# Learned estimates of DFT results for materials that may not exist (not calculations)

Crystal	Space group	Case	Theory	Remark	Result
amorphous Se97H3 (density 3.457 g/cm³)	-	-	ML-r²SCAN+rVV10	a learned potential made the glass	energy of formation 0.38 eV atom⁻¹
Ga1 Ir2 Ti1 (110)	Fm-3m, #225	-	ML-r²SCAN	-	workfunction 4.67 eV
Cu2Sb/Si(111) interface, with interfacial P	-	-	ML-r²SCAN with HSE06 band edges	this method failed a lab check	Ec − EF at the interface 0.37 eV
Ga1 In3 Ra4 Rb8	R3m, #160	-	ML-r²SCAN	-	predicted E_gap 0.00 eV
Cl2 H2 Mg1 (20-1)	C2/m, #12	-	ML-r²SCAN	-	energy of oxygen adsorption with the regularized-restored SCAN (r²SCAN) functional 2.49 eV
ScMnSn	P-62m	(10-10) surface	ML-r²SCAN	-	surface energy γ 1.30 J m-2
Li5Si2B12	P-1	(001) surface	ML-r²SCAN	-	workfunction 3.85 eV
FeAl4O7	Pmn21	-	ML-r²SCAN	-	optical dielectric constant 2.80
La1 Mg2 O10 Pt1 Ta2	P3, #143	-	ML-r²SCAN	without LO-TO splitting	highest optical phonon frequency at Γ 813 cm^-1
ordered Mg0.125Zn0.875O	P3m1, #156	H_i	ML-r²SCAN with HSE06 band edges	further charges may be stable	(+1/0) donor level above the valence band 2.78 eV
mercury chromite (HgCr2O4)	Fd-3m, #227	-	ML-HSE	-	optical dielectric constant 5.18
TlNi/amorphous SiO2 interface	-	-	ML-r²SCAN	a learned potential made the glass	rigid work of separation 0.05 J m-2
F2 Mn1 O2 Sr2	P-4m2, #115	-	ML-HSE	-	predicted E_gap 3.45 eV
Ca7 Mg14 Pd7 Sc21 Te1 (21-30)	P63mc, #186	-	ML-RPBE	-	RPBE-calculated hydrogen adsorption energy ΔE_H* -0.87 eV
F1 O2 Sc1 Zn1	P21/m, #11	-	ML-r²SCAN+rVV10	-	formation energy from the elements -3.05 eV atom⁻¹
CaCuS2	C2/m	-	ML-HSEsol	-	predicted E_gap 1.03 eV
SrHfO3/La0.5Bi0.5Al0.25In0.75O3 heterostructure, (001) orientation, at the in-plane lattice constant of Ba0.5Sr0.5HfO3	-	-	an ML model of a dielectric-dependent hybrid with spin–orbit coupling	this method failed a lab check	VBO (SrHfO3 relative to La0.5Bi0.5Al0.25In0.75O3) -1.11 eV
amorphous 66.7SiO2-26Na2O-7.3Al2O3 (mol%)	-	-	ML-r²SCAN	a learned potential made the glass	ε(0) 5.80
Au5 Cu5 Si4	Ibam, #72	-	ML-r²SCAN	-	shear elastic modulus 28.4 GPa
amorphous Sb oxynitride with 40% N	-	-	an ML model of a learned potential	-	density 5.04 g/cm^3
amorphous Ta0.76Si0.24O1.587N0.529	-	-	ML-HSE	a learned potential made the glass	predicted bandgap energy with band tails included 3.41 eV
Na2 O6 Pa1 U1 (10-2)	P21/c, #14	from the bulk band edges	ML-HSE	-	ionization energy 5.07 eV
H2 O10 P2 Si1 Sn1	Cc, #9	-	ML-r²SCAN	-	formation energy from the elements -2.16 eV atom⁻¹
Ag4 C1 Ge1 Sr16	P-6m2, #187	-	ML-r²SCAN	-	predicted E_gap 0.00 eV